Sc$_{0.5}$Zn$_{0.5}$O$_{1.07}$N$_{0.12}$ on top of 4H-SiC / ML-r²SCAN with hybrid band edges (remark: a learned potential made the glass; this method failed a lab check) / conduction-band offset ΔE$_{c}$ (insulator relative to the semiconductor) -0.50 eV
Hf$_{0.7}$Sc$_{0.3}$O$_{1.13}$N$_{0.48}$ on top of InAlAs$_{2}$ / ML-r²SCAN with hybrid band edges (remark: a learned potential made the glass; this method failed a lab check) / conduction-band offset ΔE$_{c}$ (insulator relative to the semiconductor) 1.31 eV
SiO$_{2}$ on top of InGaAs$_{2}$ / ML-r²SCAN with hybrid band edges, after melting in r²SCAN (remark: this method failed a lab check) / conduction-band offset ΔE$_{c}$ (insulator relative to the semiconductor) 4.61 eV
amorphous In2O3 on monolayer WSe2 / ML-r²SCAN with hybrid band edges (remark: a learned potential made the glass; this method failed a lab check) / conduction-band offset ΔE$_{c}$ (insulator relative to the semiconductor) -1.66 eV
Al$_{0.7}$Sc$_{0.3}$O$_{1.5}$ on top of InGaAs$_{2}$ / ML-r²SCAN with hybrid band edges (remark: a learned potential made the glass; this method failed a lab check) / conduction-band offset ΔE$_{c}$ (insulator relative to the semiconductor) 3.13 eV
Zr$_{0.7}$Dy$_{0.3}$O$_{1.85}$ on top of 4H-SiC / ML-r²SCAN with hybrid band edges (remark: a learned potential made the glass; this method failed a lab check; 4f levels left out) / conduction-band offset ΔE$_{c}$ (insulator relative to the semiconductor) 0.28 eV
amorphous Sr0.7Mg0.3O1 on InGaAs2 / ML-r²SCAN with hybrid band edges (remark: a learned potential made the glass; this method failed a lab check) / conduction-band offset ΔE$_{c}$ (insulator relative to the semiconductor) 2.12 eV
Hf$_{0.6}$Si$_{0.4}$O$_{1.22}$N$_{0.52}$ on top of WSe$_{2}$ monolayer / ML-r²SCAN with hybrid band edges (remark: a learned potential made the glass; this method failed a lab check) / conduction-band offset ΔE$_{c}$ (insulator relative to the semiconductor) 1.28 eV
amorphous P0.8Al0.2O1.67N0.42 on monolayer MoTe2 / ML-r²SCAN with hybrid band edges (remark: a learned potential made the glass; this method failed a lab check) / conduction-band offset ΔE$_{c}$ (insulator relative to the semiconductor) 2.27 eV
Ti$_{0.8}$Ga$_{0.2}$O$_{1.9}$ on top of SiGe$_{3}$ / ML-r²SCAN with hybrid band edges (remark: a learned potential made the glass; this method failed a lab check) / conduction-band offset ΔE$_{c}$ (insulator relative to the semiconductor) 0.83 eV
amorphous Si0.6Hf0.4S2 on GaN / ML-r²SCAN with hybrid band edges (remark: a learned potential made the glass; this method failed a lab check) / conduction-band offset ΔE$_{c}$ (insulator relative to the semiconductor) 1.68 eV
amorphous Hf2B2O7 on GaN / ML-r²SCAN with hybrid band edges (remark: a learned potential made the glass; this method failed a lab check) / conduction-band offset ΔE$_{c}$ (insulator relative to the semiconductor) 2.82 eV
Sm$_{0.9}$Al$_{0.1}$O$_{1.5}$ on top of Ge / ML-r²SCAN with hybrid band edges (remark: a learned potential made the glass; this method failed a lab check; 4f levels left out) / conduction-band offset ΔE$_{c}$ (insulator relative to the semiconductor) 2.51 eV
amorphous Ga0.6Ca0.4O1.11N0.12 on Si / ML-r²SCAN with hybrid band edges (remark: a learned potential made the glass; this method failed a lab check) / conduction-band offset ΔE$_{c}$ (insulator relative to the semiconductor) 0.31 eV
Al$_{0.5}$Y$_{0.5}$O$_{1.29}$N$_{0.14}$ on top of GaAs / ML-r²SCAN with hybrid band edges (remark: a learned potential made the glass; this method failed a lab check) / conduction-band offset ΔE$_{c}$ (insulator relative to the semiconductor) 1.96 eV
Al$_{2}$Be$_{2}$O$_{5}$ on top of InSb / ML-r²SCAN with hybrid band edges (remark: a learned potential made the glass; this method failed a lab check) / conduction-band offset ΔE$_{c}$ (insulator relative to the semiconductor) 3.92 eV
Ca$_{0.7}$Si$_{0.3}$O$_{1.3}$ on top of MoS$_{2}$ monolayer / ML-r²SCAN with hybrid band edges (remark: a learned potential made the glass; this method failed a lab check) / conduction-band offset ΔE$_{c}$ (insulator relative to the semiconductor) 3.52 eV
amorphous Zn0.6Al0.4O0.73N0.31 on Ge / ML-r²SCAN with hybrid band edges (remark: a learned potential made the glass; this method failed a lab check) / conduction-band offset ΔE$_{c}$ (insulator relative to the semiconductor) 0.88 eV
Mg$_{0.8}$Ti$_{0.2}$O$_{0.87}$N$_{0.22}$ on top of Ge / ML-r²SCAN with hybrid band edges (remark: a learned potential made the glass; this method failed a lab check) / conduction-band offset ΔE$_{c}$ (insulator relative to the semiconductor) 2.10 eV
HfZrO$_{4}$ on top of InP / ML-r²SCAN with hybrid band edges (remark: a learned potential made the glass; this method failed a lab check) / conduction-band offset ΔE$_{c}$ (insulator relative to the semiconductor) 2.33 eV
amorphous AlGaO3 on Si / ML-r²SCAN with hybrid band edges (remark: a learned potential made the glass; this method failed a lab check) / conduction-band offset ΔE$_{c}$ (insulator relative to the semiconductor) 0.25 eV
Sc$_{0.8}$Ti$_{0.2}$O$_{1.6}$ on top of 4H-SiC / ML-r²SCAN with hybrid band edges (remark: a learned potential made the glass; this method failed a lab check) / conduction-band offset ΔE$_{c}$ (insulator relative to the semiconductor) 0.18 eV
Nb$_{0.8}$Si$_{0.2}$O$_{2.4}$ on top of Ge$_{7}$Sn / ML-r²SCAN with hybrid band edges (remark: a learned potential made the glass; this method failed a lab check) / conduction-band offset ΔE$_{c}$ (insulator relative to the semiconductor) 1.49 eV
amorphous Sc0.7Hf0.3O1.5 on GaSb / ML-r²SCAN with hybrid band edges (remark: a learned potential made the glass; this method failed a lab check) / conduction-band offset ΔE$_{c}$ (insulator relative to the semiconductor) 2.28 eV
Al$_{0.7}$Zr$_{0.3}$ON$_{0.43}$ on top of WSe$_{2}$ monolayer / ML-r²SCAN with hybrid band edges (remark: a learned potential made the glass; this method failed a lab check) / conduction-band offset ΔE$_{c}$ (insulator relative to the semiconductor) 1.11 eV
Hf$_{0.9}$Be$_{0.1}$O$_{1.9}$ on top of InP / ML-r²SCAN with hybrid band edges, after melting in r²SCAN (remark: this method failed a lab check) / conduction-band offset ΔE$_{c}$ (insulator relative to the semiconductor) 2.71 eV
Ga$_{0.8}$Ta$_{0.2}$O$_{1.7}$ on top of GaN / ML-r²SCAN with hybrid band edges (remark: a learned potential made the glass; this method failed a lab check) / conduction-band offset ΔE$_{c}$ (insulator relative to the semiconductor) 0.98 eV
amorphous Nb0.8Si0.2O1.75N0.44 on SiGe / ML-r²SCAN with hybrid band edges (remark: a learned potential made the glass; this method failed a lab check) / conduction-band offset ΔE$_{c}$ (insulator relative to the semiconductor) 0.37 eV
amorphous Ti0.7Hf0.3O2 on monolayer MoTe2 / ML-r²SCAN with hybrid band edges (remark: a learned potential made the glass; this method failed a lab check) / conduction-band offset ΔE$_{c}$ (insulator relative to the semiconductor) 0.22 eV
Cl$_{0.8}$Y$_{0.2}$O$_{2.3}$ on top of InP / ML-r²SCAN with hybrid band edges (remark: a learned potential made the glass; this method failed a lab check) / conduction-band offset ΔE$_{c}$ (insulator relative to the semiconductor) 3.82 eV
Sn$_{0.4}$Hf$_{0.6}$O$_{2}$ on top of Ge / ML-r²SCAN with hybrid band edges (remark: a learned potential made the glass; this method failed a lab check) / conduction-band offset ΔE$_{c}$ (insulator relative to the semiconductor) 1.13 eV
Nd$_{0.8}$Sc$_{0.2}$O$_{1.5}$ on top of GaN / ML-r²SCAN with hybrid band edges (remark: a learned potential made the glass; this method failed a lab check; 4f levels left out) / conduction-band offset ΔE$_{c}$ (insulator relative to the semiconductor) 1.45 eV